Machine-learning estimates for possibly hypothetical materials:

Q: What does ML-r2SCAN+rVV10 give for a neutral S vacancy defect (VS) in ZrInCu2RhS6 in No. 91 (S-rich)?
A: The defect formation energy is 2.53 eV.

Q: What does ML-r2SCAN+rVV10 give for amorphous Nb51Ni35Sc14 oxide (remark: a learned potential made the glass)?
A: The formation energy per atom is -2.73 eV atom⁻¹.